Properties predicted by machine learning.

Q: What does ML-DFT (r2SCAN) give for the (0001) surface of HfTi2Sb6Mo in R-3m?
A: The surface energy is 0.49 J/m^2.

Task: estimate the ML-DFT (r2SCAN) result for the Cd–Al antisite pair in Al7Cd12Sr2 in P-6 (charge: 0).
Answer: site-exchange energy for two neighboring atoms -0.06 eV

Task: estimate the ML-DFT (r2SCAN) result for a-(B2O3)0.548(In2O3)0.375(SiO2)0.077 (remark: a learned potential made the glass).
Answer: DC dielectric constant 8.7

Task: estimate the ML-r²SCAN+rVV10 with HSE06 band edges result for I4/mmm OsAl2(001) on P-3m1 CaMg2As2(0001).
Answer: valence-band offset (film minus the substrate) 0.59 eV

Q: What does ML-DFT (r2SCAN) give for a-Cr14Ge37Se49 (at.%) (remark: a learned potential made the glass)?
A: The DC dielectric constant is 17.3.

Q: What does ML-DFT (r2SCAN) give for Fe8MgSc3 in R3m?
A: The bare plasma frequency ωpl is 3.18 eV.

Q: What does ML-r²SCAN+rVV10 give for a-Sn19Ge38Te22S21 (at.%) (remark: a learned potential made the glass)?
A: The dens. is 5.14 g cm⁻³.

Task: estimate the ML-r²SCAN+rVV10 with HSE06 band edges result for a film of Cmcm TiSi2(021) on I4mm BaSrTi2O6(100) [perovskite (110)], fit 2 (remark: this method failed a lab check).
Answer: n-SBH 0.05 eV

Task: estimate the ML-r²SCAN with HSE06's shift result for amorphous Si55Ge33P12 oxide (remark: a learned potential made the glass; this method failed a lab check).
Answer: predicted Tauc bandgap Eg 5.78 eV

Q: What does ML-DFT (r2SCAN) give for Ba4CaNb2S12Ti in Cm?
A: The predicted energy gap is 0.76 eV.

Q: What does ML-DFT (r2SCAN) give for CuGaS3Zr in Cmcm?
A: The effective mass of electrons is 0.71 m_e.

Q: What does ML-r²SCAN+rVV10 with HSE06 band edges give for Ir(001) bonded to Ca-terminated CaTiO3(010)?
A: The n-SBH is 1.22 eV.

Q: What does ML-DFT (r2SCAN) give for Ba2RhCo3Sn4 in P-4m2?
A: The predicted energy gap is 0.00 eV.

Q: What does ML-DFT (r2SCAN) give for the point defect V_O^× in K5O16Se4Y in C2/c (oxygen-rich environment)?
A: The E_form is 1.11 eV.

Task: estimate the ML-r²SCAN+rVV10 result for the I-42m Cu2CdSiTe4(001)/Fm-3m CdF2(111) interface, fit 3 (remark: this method failed a lab check).
Answer: separation work 0.43 J/m^2

Q: What does ML-HSE06 with spin–orbit coupling give for the GeSn (Sn fraction 0.09375)–SiGe (Ge fraction 0.125) heterointerface (substrate: Ge0.90625Sn0.09375(001)) (remark: this method failed a lab check)?
A: The valence-band offset (first layer minus the second layer) is 0.45 eV.

Q: What does ML-r²SCAN+U give for S6SrV2 in P42/mnm?
A: The effective mass of electrons is 2.43 m_e.

Q: What does ML-DFT (r2SCAN) give for AgCrS3Sr in P21/m?
A: The effective hole mass is 1.17 m_e.

Task: estimate the ML-r²SCAN+U result for CoFeSbO in P4/nmm (remark: without LO-TO splitting).
Answer: top zone-centre optical mode 455 1/cm

Q: What does ML-hybrid DFT (HSE06) give for F5IrK in C2/c?
A: The predicted energy gap is 2.44 eV.

Task: estimate the ML-DFT (r2SCAN) result for La8Zn2Si in C2/m.
Answer: bulk modulus B0 34.5 GPa

Q: What does ML-r²SCAN+rVV10 with HSE06 band edges give for the TiC(100)/single-layer WSSe (S side down) junction (remark: this method failed a lab check)?
A: The n-SBH is 0.58 eV.

Q: What does ML-DFT (r2SCAN) give for a dilute Al solute in Ca in Im-3m?
A: The E_sol relative to the pure solute element is 0.03 eV.

Q: What does ML-DFT (r2SCAN) give for the (01-11) surface of Co2NiTe in P-3m1?
A: The E_vac − EF is 4.44 eV.

Task: estimate the ML-DFT (r2SCAN) result for crystalline Ta3Al on amorphous ZrO2 (remark: a learned potential made the glass).
Answer: unrelaxed work of separation 3.55 J/m^2

Task: estimate the ML-r²SCAN+rVV10 with HSE06 band edges result for a film of Cmcm CaAg(001) on F-43m BeS(100) (remark: this method failed a lab check).
Answer: n-SBH 1.12 eV

Q: What does an ML model of a learned potential give for a-Si0.4Y0.34Al0.26O0.978N0.482?
A: The dens. is 3.78 g cm⁻³.

Task: estimate the ML-DFT (r2SCAN) result for AlCNi3Zn2 in Fd-3m.
Answer: predicted energy gap 0.00 eV

Q: What does ML-DFT (r2SCAN) give for LiNbO3 in Amm2?
A: The electronic contribution to the dielectric constant is 4.69.

Q: What does ML-r²SCAN with HSE06 band edges give for the α-FeSi2/ZnO(0001) contact (remark: this method failed a lab check)?
A: The n-SBH is -0.61 eV.

Q: What does ML-r²SCAN with HSE06 band edges give for Sm on ZnO(000-1) (remark: this method failed a lab check; 4f levels left out)?
A: The n-SBH is -0.14 eV.

Q: What does ML-r²SCAN+rVV10 give for SeV in P21/c?
A: The predicted energy gap is 0.79 eV.